Values estimated by a neural network for real and hypothetical materials

Calculations on triclinic Dy$_{4}$Cu$_{2}$SbAs$_{3}$Se$_{7}$ (space group No. 1) with ML-r2SCAN+rVV10 yield an unscreened plasma frequency of 2.31 eV.
With ML-HSE06 on a learned potential's paths, we obtain for Ca vacancy migration in orthorhombic Ca$_{6}$Mg$_{2}$NbMoN$_{9}$ (space group No. 31) (ion charge: 2, path: the easiest) a diffusion energy barrier of 1.11 eV.
Calculations on non-crystalline tin silicon zinc tungsten oxide (Si/(Sn+Si+Zn+W) = 0.24, Zn/(Sn+Si+Zn+W) = 0.19, W/(Sn+Si+Zn+W) = 0.13) with ML-r2SCAN+rVV10 (remark: a learned potential made the glass) yield a formation energy of -2.07 eV/atom.
With ML-r2SCAN+rVV10, we obtain for the (110) surface plane of tetragonal AcGe$_{2}$ (space group No. 141) a workfunction of 3.49 eV.
Calculations on Rh on Ga's site in Ag2Ga2SeS3 (space group C2) with an ML model of the study of a defect (r2SCAN, against HSE06's band edges, with one trapped carrier's self-interaction removed) (remark: further charges may be stable) yield a defect formation enthalpy at mid-gap E$_{F}$ under the growth conditions most favourable to the defect of 1.71 eV.
Calculations on the Yb–Cd$_{2}$SeTe (001) interface with ML-r²SCAN yield an areal energy density of the interface of -3.57 J/m^2.
With ML-r2SCAN+rVV10, we obtain for orthorhombic BaCdF$_{4}$ (space group No. 36) a formation energy per atom of -3.33 eV/atom.
With an ML model of a dielectric-dependent hybrid + spin-orbit coupling, we obtain for the KNbO$_{3}$/Pb$_{0.5}$Sr$_{0.5}$TiO$_{3}$ heterojunction, strained to Sr$_{0.5}$Pb$_{0.5}$TiO$_{3}$ (001) (remark: this method failed a lab check) a CBO (Sr$_{0.5}$Pb$_{0.5}$TiO$_{3}$ relative to KNbO$_{3}$) of 0.67 eV.
Calculations on Cmce BaB$_{2}$Se$_{6}$ (001) on top of P4/nmm Bi$_{2}$OS$_{2}$ (001) with ML-r2SCAN+rVV10 with HSE06 band edges yield a VBO (BaB$_{2}$Se$_{6}$ relative to Bi$_{2}$OS$_{2}$) of -0.51 eV.
With ML-HSE06 + spin-orbit coupling, we obtain for Ge/Si0.625Ge0.25Sn0.125 on Si0.875Ge0.125(001) (remark: this method failed a lab check) a CBO (Si$_{0.625}$Ge$_{0.25}$Sn$_{0.125}$ relative to Ge) of -0.34 eV.
Calculations on tetragonal Rb$_{2}$Sr$_{4}$TeBr$_{8}$ (space group No. 87) with ML-HSEsol yield an ε$_{inf}$ of 2.95.
Calculations on Ca4P2Te (space group I-42d) with ML-r2SCAN and r2SCAN+rVV10 yield a static dielectric constant of 17.6.